Estimates, from a fitted model

# ML-estimated fundamental gap [eV]; ML-estimated high-frequency permittivity; ML-estimated compression modulus [gigapascals]
ZnSb₂WO₇ 3.28, 4.66, 63
Sr3BiN0.8Sb0.2 0.83, 9.3, 45.3
InHg₃Sb₂Br₃ 1.70, 7.4, 23.0
KCuSbO₄ 2.29, 3.46, 67
LaBrS 3.67, 4.96, 48.1
Rb₃Tl₂SnSb₃S₁₀ 1.94, 5.8, 20.1
Tb₂Te₂NiS₂O₁₄ 3.94, 3.41, 58
K₀.₉₄BaAg₀.₀₆B₅O₉ 3.56, 2.57, 37.3